glassy As$_{41}$Ge$_{9}$P$_{4}$Se$_{46}$ by ML-r²SCAN with HSE06's shift (remark: a learned potential made the glass; this method failed a lab check) => predicted Tauc bandgap E$_{g}$ 1.4 eV
Hf$_{3}$Ga$_{4}$Ge$_{2}$ [#5], (121) surface by ML-r²SCAN => γ$_{surf}$ 1.4 J m-2
Ta$_{2}$Cr$_{2}$Mo$_{4}$S$_{12}$O$_{3}$ [#14] by ML-r²SCAN => bulk modulus B$_{0}$ 52 GPa
AgInS$_{2}$ [#122], silver vacancy by ML-r²SCAN with HSE06 band edges (remark: further charges may be stable) => acceptor ionization energy (0/−) 0.1 eV
Si$_{0.40625}$Ge$_{0.5625}$Sn$_{0.03125}$/In$_{0.1875}$Ga$_{0.8125}$As$_{0.75}$Sb$_{0.25}$ heterostructure, (001) orientation, at the in-plane lattice constant of ZnSe by ML-HSE06 + SOC (remark: this method failed a lab check) => conduction-band edge of In$_{0.1875}$Ga$_{0.8125}$As$_{0.75}$Sb$_{0.25}$ above that of Si$_{0.40625}$Ge$_{0.5625}$Sn$_{0.03125}$ 0.0 eV
K$_{2}$ReO$_{4}$ [#139], absolute temperature 300 K by ML-r²SCAN+U => isotope-pure lattice thermal conductivity (LTC) 4 W/m·K
AgCd$_{2}$InS$_{4}$ [#31] by ML-r²SCAN => static dielectric constant ε$_{0}$ 9
amorphous P67Nb33 oxide by ML-r²SCAN+rVV10 (remark: a learned potential made the glass) => formation energy per atom -2.4 eV/atom